Machine-learning estimates, not calculations

Formula & Functional & Remark & Result \\
\hline
TaS2(0001)/Pd(100) junction & ML-r2SCAN+rVV10 & - & ideal work of separation (W_sep) 2 J/m2 \\
Mo2C(111)/Ta(110) junction & ML-r2SCAN+rVV10 & - & ideal work of separation (W_sep) 4.6 J/m2 \\
RuO2(101)/ScB2(11-20) junction & ML-r2SCAN+rVV10 & - & ideal work of separation (W_sep) 4.3 J/m2 \\
W2C(010)/ScNi2(110) junction & ML-r2SCAN+rVV10 & - & ideal work of separation (W_sep) 4.8 J/m2 \\
NiGe(011)/SrS(100) junction & ML-r2SCAN+rVV10 & this method failed a lab check: work of separation & ideal work of separation (W_sep) 0.6 J/m2 \\
Zr(0001)/niobium monoxide-type NbO(110) & ML-r2SCAN+rVV10 & this method has passed no lab check, and failed one on pairs that react & separation work 3.8 J/m2 \\
Cu(100)/V5Si3(110) junction & ML-r2SCAN+rVV10 & - & ideal work of separation (W_sep) 3.6 J/m2 \\
P63/mmc Zr(10-11) on Pm-3m YPt3(110) & ML-r2SCAN+rVV10 & - & ideal work of separation (W_sep) 5.5 J/m2 \\
Sc(0001) on YVO4(110) (zircon structure) & ML-r2SCAN+rVV10 & this method failed a lab check: a work of adhesion's change between two substrates & separation work 2.5 J/m2 \\
V3B4(001)/B13C2(01-15) junction & ML-r2SCAN+rVV10 & - & ideal work of separation (W_sep) 4.6 J/m2 \\
P63mc MoN(11-20) on Pm-3m ScRh3(111) & ML-r2SCAN+rVV10 & - & ideal work of separation (W_sep) 4.3 J/m2 \\
HfSi(001)/CoSi2(110) junction & ML-r2SCAN+rVV10 & - & ideal work of separation (W_sep) 2.8 J/m2 \\
Ga(010)/MgB-terminated aluminium diboride-type MgB2(10−14) & ML-r2SCAN+rVV10 & this method has passed no lab check, and failed one on pairs that react & separation work 2.1 J/m2 \\
V2GaC(0001)/WSe2(0001) junction & ML-r2SCAN+rVV10 & this method failed a lab check: work of separation & ideal work of separation (W_sep) 1.6 J/m2 \\
Sc5Si3(0001)/ScPt3(100) junction & ML-r2SCAN+rVV10 & - & ideal work of separation (W_sep) 4.1 J/m2 \\
I41/amd MoB(001) on Pnma BaCu2Se2(001) & ML-r2SCAN+rVV10 & this method failed a lab check: work of separation & ideal work of separation (W_sep) 2.2 J/m2 \\
I4/mmm NbPd3(112) on P6222 NbGe2(0001) & ML-r2SCAN+rVV10 & - & ideal work of separation (W_sep) 3.8 J/m2 \\
CuPd(110) on Al-ended V2AlC(0001) (211 MAX structure) & ML-r2SCAN+rVV10 & this method has passed no lab check, and failed one on pairs that react & separation work 4.2 J/m2 \\
Ni(001)/ZrO2(001) (tetragonal zirconia type) & ML-r2SCAN+rVV10 & this method failed a lab check: a work of adhesion's change between two substrates & separation work 1.7 J/m2 \\
NiMnSb(100)/SrHCl(001) junction & ML-r2SCAN+rVV10 & this method failed a lab check: work of separation & ideal work of separation (W_sep) 0.7 J/m2 \\
LaCu2(0001)/BaSe3(101) junction & ML-r2SCAN+rVV10 & this method failed a lab check: work of separation & ideal work of separation (W_sep) 3.3 J/m2 \\
PdHg(111)/RbSmS2(10-11) junction & ML-r2SCAN+rVV10 & this method failed a lab check: work of separation & ideal work of separation (W_sep) 0.8 J/m2 \\
Pa(110)/ZrS2(0001) junction & ML-r2SCAN+rVV10 & this method failed a lab check: work of separation & ideal work of separation (W_sep) 2.2 J/m2 \\
P63/mmc C(0001) on P21/c TaON(100) & ML-r2SCAN+rVV10 & this method failed a lab check: work of separation & ideal work of separation (W_sep) 0.4 J/m2 \\